Machine-learning estimates, not calculations

When a single Cu interstitial as a nearest neighbour of an interstitial O atom in α-Al2O3 is calculated with ML-HSE06, the neutral binding energy is 4.56 eV.
We ran surrogate HSE06 on Mo on Hf's site next to interstitial Co in HfO2 (space group Pca21) and found that its binding energy (positive if they attract) (Mo_Hf(-1) + Co_i(-1) → Mo_Hf–Co_i(-2)) is 0.93 eV.
We ran ML-HSE06 on Ge substituting for Si next to In in place of one Si atom in 4H-SiC and found that its binding energy (positive if they attract) (Ge_Si(0) + In_Si(-1) → Ge_Si–In_Si(-1)) is -0.1 eV.
We ran surrogate HSE06 on As on Ga's site next to In on Ga's site in zinc-blende GaAs (space group F-43m) and found that its binding energy of the complex formed via As_Ga(+2) + In_Ga(0) → As_Ga–In_Ga(+2) is 0.01 eV.